Surrogate-model predictions

m-hafnium dioxide, (As_O + In_Hf) complex | surrogate HSE | Eb for As_O^{+2} + In_Hf^{-1} → (As_O–In_Hf)^{+1} (positive if bound): 1.07 eV